Calculated results with some random noise added

Crystal, Symmetry, Case, Theory, Remark, +3/+2 level below the conduction band minimum [eV]
quartz (SiO2), P3221, nearest-neighbor pair of Ge in place of one Si atom and C replacing an O atom, approximate HSE06, C_O–Ge_Si(+3) can rearrange into a lower defect; C_O–Ge_Si(+3) has rearranged away from the named sites; C_O–Ge_Si(+3) may not be converged; C_O–Ge_Si(+2) has rearranged away from the named sites; C_O–Ge_Si can rearrange into a lower defect; the host may rearrange around C_O–Ge_Si(+3), 7.32